Task: estimate the ML-r²SCAN and HSE06 result for orthorhombic F₁₄Hf₂Sr₃ [Pbcn, orthorhombic].
Answer: ε_inf 2.28

Task: estimate the ML-r²SCAN result for tetragonal CdCl₄O₂Tm₂ [I4̄2m, tetragonal].
Answer: ε_inf 3.50

Q: What does ML-HSE give for Ca4OF11 [P1]?
A: The ε_inf is 2.42.

Q: What does ML-r²SCAN give for hexagonal LuRbSe₂ [P6₃/mmc, hexagonal]?
A: The clamped-ion permittivity ε_∞ computed with the r2SCAN functional is 5.00.

Task: estimate the ML-r²SCAN result for monoclinic CuMo₂NbO₈ [C2/c, monoclinic].
Answer: clamped-ion permittivity ε_∞ computed with the r2SCAN functional 10.7

Q: What does ML-HSE give for monoclinic BaBi₂MnO₆ [C2/m, monoclinic]?
A: The ε_inf is 5.45.

Task: estimate the ML-r²SCAN and r²SCAN+rVV10 result for cubic rubidium cadmium chloride [Pm3̄m, cubic].
Answer: ε_inf 3.04

Q: What does ML-HSE give for tetragonal Al₂As₄BeGe [I4̄2m, tetragonal]?
A: The ε_inf is 9.4.

Q: What does ML-r²SCAN give for Ra2CaMg2Zn4F18 [P-1]?
A: The clamped-ion permittivity ε_∞ computed with the r2SCAN functional is 2.32.

Q: What does ML-r²SCAN and r²SCAN+rVV10 give for SbC2F5 [Immm]?
A: The ε_inf is 2.23.

Q: What does ML-r²SCAN give for trigonal Li₃P₂Y [P3̄m1, trigonal]?
A: The clamped-ion permittivity ε_∞ computed with the r2SCAN functional is 9.7.

Task: estimate the ML-HSE result for orthorhombic Co₆F₁₀HO₄V [P2₁2₁2₁, orthorhombic].
Answer: ε_inf 3.02

Q: What does ML-r²SCAN+U and HSE06 give for orthorhombic BaCuFeO₃ [Pna2₁, orthorhombic]?
A: The ε_inf is 4.26.

Q: What does ML-HSE give for monoclinic GaSSe [P2₁/c, monoclinic]?
A: The ε_inf is 5.95.

Task: estimate the ML-HSE result for rhombohedral F₃GaMg [R3m, rhombohedral].
Answer: ε_inf 2.76

Task: estimate the ML-r²SCAN result for tetragonal Ba₃Be₄O₂₁Si₄Y₄ [I4, tetragonal].
Answer: ε_inf 3.38

Q: What does ML-r²SCAN give for LiBe4N3 [P21]?
A: The clamped-ion permittivity ε_∞ computed with the r2SCAN functional is 4.27.

Q: What does ML-HSE give for orthorhombic Ge₃N₅Y [P2₁2₁2₁, orthorhombic]?
A: The ε_inf is 5.16.

Task: estimate the ML-r²SCAN result for tetragonal Ca₂Nb₃O₁₀Tl [P4/mmm, tetragonal].
Answer: clamped-ion permittivity ε_∞ computed with the r2SCAN functional 4.61

Task: estimate the ML-r²SCAN result for rhombohedral InO₃Rh [R3̄, rhombohedral].
Answer: ε_inf 7.03

Task: estimate the ML-HSE result for monoclinic F₇SiY [P2₁/c, monoclinic].
Answer: ε_inf 2.07

Task: estimate the ML-HSE result for tetragonal CaCuIO₃Sm [P4/nmm, tetragonal].
Answer: ε_inf 4.56

Q: What does ML-r²SCAN give for hexagonal perovskite Ba₅Nb₄O₁₅?
A: The clamped-ion permittivity ε_∞ computed with the r2SCAN functional is 4.66.

Task: estimate the ML-HSE result for monoclinic Ca₇O₁₉W₄ [C2/m, monoclinic].
Answer: ε_inf 4.15

Task: estimate the ML-HSE result for trigonal Hf₄O₂S₃Se₃ [P3̄m1, trigonal].
Answer: ε_inf 7.16

Q: What does ML-r²SCANh give for orthorhombic lanthanum tantalate?
A: The ε_inf is 4.48.

Task: estimate the ML-r²SCAN result for orthorhombic strontium aluminum fluoride [P2₁2₁2₁, orthorhombic].
Answer: clamped-ion permittivity ε_∞ computed with the r2SCAN functional 2.09

Q: What does ML-PBE0 give for tetragonal Ba₃H₆ORu [P4/mbm, tetragonal]?
A: The ε_inf is 4.14.

Q: What does ML-r²SCAN+U and HSE06 give for rhombohedral FeNb₆O₂₄Sb₃ [R3, rhombohedral]?
A: The ε_inf is 4.25.

Task: estimate the ML-r²SCAN result for tetragonal yttrium oxytelluride [I4/mmm, tetragonal].
Answer: ε_inf 6.37

Q: What does ML-r²SCAN+U and HSE06 give for tetragonal zinc hexafluoroarsenate [I4̄2d, tetragonal]?
A: The ε_inf is 1.98.

Q: What does ML-r²SCAN give for tetragonal F₄FrRu [P4/mmm, tetragonal]?
A: The ε_inf is 2.96.